Surrogate-model predictions

4H-silicon carbide (space group P63mc, No. 186), (Be_C–N_i) defect complex by ML-estimated HSE06 -> complex binding energy for neutral defects (positive means attraction) 3.08 eV
cubic magnesium oxide (MgO) (space group Fm-3m, No. 225), (O_Mg–K_i) defect complex by estimated HSE06 (remark: shallow levels aren't counted) -> trap level Et − Ev (1+/2+) 2.37 eV
rutile (titanium dioxide), (Re_Ti–Zr_Ti) defect complex by ML-estimated HSE06 -> complex binding energy for Fermi level at the host's own trapped hole's level (positive means attraction) 0.05 eV
wurtzite ZnO (space group P63mc), Mn on Zn's site next to interstitial Fe by surrogate HSE06 (remark: shallow levels aren't counted) -> trap level Et − Ev (2+/3+) 0.21 eV
zircon-type ZrSiO4 (space group I41/amd, No. 141), lutetium diffusing interstitially, triply positive by ML-r²SCAN -> migration barrier 0.81 eV
c-indium oxide, (Ti_In–N_i) defect complex by estimated HSE06 (remark: shallow levels aren't counted) -> trap level Et − Ev (1+/2+) 1.59 eV
diamond cubic silicon, (Be_Si–F_i) defect complex by ML-estimated HSE06 -> complex binding energy for EF = Ev + Eg/2 (positive means attraction) 1.65 eV
diamond-cubic Ge (space group Fd-3m), Te on Ge's site next to Te on Ge's site by estimated HSE06 -> complex binding energy for (Te_Ge-Te_Ge)²⁺ formed from Te_Ge²⁺ + Te_Ge²⁺ + 2 e⁻ (positive means attraction) -0.13 eV
monoclinic IGZO (InGaZnO4) (space group P2/m, No. 10), (Te_O–Mn_i) defect complex, an ordered alloy by surrogate HSE06 (remark: shallow levels aren't counted) -> trap level Et − Ev (5+/6+) 0.13 eV
InP (space group F-43m), Re migration by the interstitial mechanism, zinc-blende, charge +2 by estimated r²SCAN -> migration barrier 1.32 eV
α-quartz germanium dioxide (space group P3121, No. 152), manganese diffusing interstitially, net charge +4 by ML-predicted HSE06 -> migration barrier 0.8 eV
α-quartz SiO2 (space group P3221), Ca on Si's site next to Cu on Si's site by estimated HSE06 -> complex binding energy for neutral defects (positive means attraction) 2.79 eV